* Ba₅Sb₂O₁₀ (P4̄3n): ML-r2SCANh (remark: without LO-TO splitting) highest zone-center phonon frequency 733 cm⁻¹
* RuTe₂ (Pnnm): ML-DFT-r2SCAN (remark: without LO-TO splitting) highest zone-center phonon frequency 238 cm⁻¹
* Y2Si2Se7 (C2/m): ML-DFT-r2SCAN (remark: without LO-TO splitting) highest zone-center phonon frequency 487 cm⁻¹
* RaY2S4 (Cmcm): ML-r2SCAN+rVV10 (remark: without LO-TO splitting) highest zone-center phonon frequency 340 cm⁻¹
* Sc₃Ga₂Pd₃Rh₂Au₂ (Pmmm): ML-r2SCAN+rVV10 (remark: without LO-TO splitting) highest zone-center phonon frequency 250 cm⁻¹
* Mg₉Cd₃Te₈SeS₃ (F4̄3m): ML-DFT-r2SCAN (remark: without LO-TO splitting) highest zone-center phonon frequency 334 cm⁻¹
* BaRh₂(SeO₃)₄ (P2/c): ML-DFT-r2SCAN (remark: without LO-TO splitting) highest zone-center phonon frequency 833 cm⁻¹
* K₂Na₂SrBe₃P₄ (P2₁): ML-r2SCAN+rVV10 (remark: without LO-TO splitting) highest zone-center phonon frequency 709 cm⁻¹
* Ni2GaO4 (Fd-3m): ML-r2SCAN+U (remark: without LO-TO splitting) highest zone-center phonon frequency 688 cm⁻¹
* LiGe4N5 (R3c): ML-r2SCAN+rVV10 (remark: without LO-TO splitting) highest zone-center phonon frequency 873 cm⁻¹
* orthorhombic Li₃AlF₆: ML-r2SCAN+U (remark: without LO-TO splitting) highest zone-center phonon frequency 689 cm⁻¹
* Ca4SnSe4S (C2/m): ML-DFT-r2SCAN (remark: without LO-TO splitting) highest zone-center phonon frequency 242 cm⁻¹
* Sr₂Mg₃O₅ (Pnma): ML-PBEsol+U (remark: without LO-TO splitting) highest zone-center phonon frequency 646 cm⁻¹
* CsAuICl (Cc): ML-HSEsol (remark: without LO-TO splitting) highest zone-center phonon frequency 285 cm⁻¹
* SrTa₆O₁₆ (Cm): ML-r2SCANh (remark: without LO-TO splitting) highest zone-center phonon frequency 960 cm⁻¹
* Y₄Sn₃Se₄S₅ (P2): ML-r2SCAN+rVV10 (remark: without LO-TO splitting) highest zone-center phonon frequency 286 cm⁻¹
* Cr₇UC₈ (Fm3̄m): ML-DFT-r2SCAN (remark: without LO-TO splitting) highest zone-center phonon frequency 789 cm⁻¹
* LiSi₂As₃ (Cc): ML-r2SCAN+rVV10 (remark: without LO-TO splitting) highest zone-center phonon frequency 458 cm⁻¹
* AgZnAlTe₃ (C222₁): ML-r2SCAN+rVV10 (remark: without LO-TO splitting) highest zone-center phonon frequency 325 cm⁻¹
* HgSi32C32 (P-3m1): ML-DFT-r2SCAN (remark: without LO-TO splitting) highest zone-center phonon frequency 998 cm⁻¹
* CoPtSe₂ (R3̄m): ML-r2SCAN+U (remark: without LO-TO splitting) highest zone-center phonon frequency 302 cm⁻¹
* NiGe₄ (P3̄m1): ML-DFT-r2SCAN (remark: without LO-TO splitting) highest zone-center phonon frequency 264 cm⁻¹
* Zn₂SnO₄ (Cccm): ML-r2SCANh (remark: without LO-TO splitting) highest zone-center phonon frequency 693 cm⁻¹
* SnNbF (P1̄): ML-r2SCAN+rVV10 (remark: without LO-TO splitting) highest zone-center phonon frequency 367 cm⁻¹